{"formula": "cubic Ge3As2S8", "sg": "#215", "xc": "ML-r²SCAN", "effective mass (holes) [m0]": 2.3}
{"formula": "triclinic Hf13F14N4O5", "sg": "#2", "xc": "ML-r2SCAN+rVV10", "effective mass (holes) [m0]": 2.5}
{"formula": "triclinic Ag2InSbO6", "sg": "#2", "xc": "ML-r2SCAN+rVV10", "effective mass (holes) [m0]": 4}
{"formula": "monoclinic Ba3SnMo4O16", "sg": "#5", "xc": "ML-r²SCAN", "effective mass (holes) [m0]": 9}
{"formula": "orthorhombic CH10AlFN2Te6P2", "sg": "#63", "xc": "ML-r2SCAN+rVV10", "effective mass (holes) [m0]": 0.7}
{"formula": "orthorhombic Sr2CrS4", "sg": "#33", "xc": "ML-r2SCAN+U", "effective mass (holes) [m0]": 4}
{"formula": "Mg2CuH16C18N13", "sg": "I-42d", "xc": "ML-r2SCAN+rVV10", "effective mass (holes) [m0]": 21}
{"formula": "triclinic FrCsRb2Te2Cl6F6", "sg": "#1", "xc": "ML-r²SCAN", "effective mass (holes) [m0]": 9}
{"formula": "monoclinic RhSiSe", "sg": "#14", "xc": "ML-r2SCAN+rVV10", "effective mass (holes) [m0]": 0.4}
{"formula": "tetragonal RbCoO2", "sg": "#129", "xc": "ML-r2SCAN+U", "effective mass (holes) [m0]": 3.0}
{"formula": "rhombohedral K3Na3MgCl8", "sg": "#166", "xc": "ML-r2SCAN+rVV10", "effective mass (holes) [m0]": 5}
{"formula": "monoclinic BNbO4", "sg": "#13", "xc": "ML-r²SCAN", "effective mass (holes) [m0]": 2.3}
{"formula": "monoclinic CuCa2InSe4", "sg": "#8", "xc": "ML-r2SCAN+rVV10", "effective mass (holes) [m0]": 0.9}
{"formula": "orthorhombic Ge7H4YO5P", "sg": "#33", "xc": "ML-r2SCAN+rVV10", "effective mass (holes) [m0]": 1.4}
{"formula": "SrAlSbS4", "sg": "P21/m", "xc": "ML-r2SCAN+rVV10", "effective mass (holes) [m0]": 1.4}
{"formula": "monoclinic yttrium niobate", "sg": "#13", "xc": "ML-r²SCAN", "effective mass (holes) [m0]": 2.2}
{"formula": "hexagonal ordered Si0.5Sn0.5I4", "sg": "#176", "xc": "ML-r²SCAN", "effective mass (holes) [m0]": 2.3}
{"formula": "tetragonal PbSnCrO6", "sg": "#102", "xc": "ML-r2SCAN+U", "effective mass (holes) [m0]": 4}
{"formula": "monoclinic C13H11N3O3Cr", "sg": "#5", "xc": "ML-r2SCAN+rVV10", "effective mass (holes) [m0]": 17}
{"formula": "Ca3Cr2Ga4P6F60", "sg": "P-1", "xc": "ML-r2SCAN+rVV10", "effective mass (holes) [m0]": 32}
{"formula": "Ba6Tc4GeO18", "sg": "R-3m", "xc": "ML-r²SCAN", "effective mass (holes) [m0]": 5}
{"formula": "C18H18ClN3O4", "sg": "P1", "xc": "ML-r2SCAN+rVV10", "effective mass (holes) [m0]": 11}
{"formula": "monoclinic Li4BiInO6", "sg": "#5", "xc": "ML-r²SCAN", "effective mass (holes) [m0]": 2.7}
{"formula": "Cs6ClBr5", "sg": "C2/m", "xc": "ML-r2SCAN+rVV10", "effective mass (holes) [m0]": 6}